Estimated by a model fitted to DFT

crystal, theory, remark, interface separation energy [J m-2]
Pm-3m ZrRu(111) on Fm-3m K2Pt(111), ML-r2SCAN+rVV10, this method failed a lab check: work of separation, 1.86